At the ML-r²SCAN level, K3TiS3 (C2/m, No. 12) (at a temperature of 300 K) shows an isotope-pure lattice thermal conductivity (LTC) of 0.99 W m-1 K-1. At the ML-r²SCAN level, KIO4 (I4132) (at 300 K) shows an isotope-pure lattice thermal conductivity (LTC) of 0.83 W m-1 K-1. At the ML-r2SCAN+rVV10 level, Zn3S2Se (Cc, No. 9) (at a temperature of 300 K) shows an isotope-pure lattice thermal conductivity (LTC) of 19.1 W m-1 K-1. At the ML-r²SCAN level, YAgO2 (R-3m, No. 166) (temperature: 300) shows an average LTC at 300 K excluding isotope scattering, from r2SCAN Boltzmann transport calculations of 15.5 W m-1 K-1. At the ML-r²SCAN level, Ba2GdRuO6 (Fm-3m, No. 225) (at a temperature of 300 K) shows an isotope-pure lattice thermal conductivity (LTC) of 4.6 W m-1 K-1. According to ML-r²SCAN, C4H2ON3ClF6 (P21/c) (at 300 K) has an isotope-pure lattice thermal conductivity (LTC) of 1.00 W m-1 K-1. At the ML-r²SCAN level, BaZnCuO3 (C2/m, No. 12) (at a temperature of 300 K) shows an isotope-pure lattice thermal conductivity (LTC) of 4.0 W m-1 K-1. According to ML-r²SCAN, Cs2AgYF6 (Fm-3m, No. 225) (at a temperature of 300 K) has an isotope-pure lattice thermal conductivity (LTC) of 0.78 W m-1 K-1.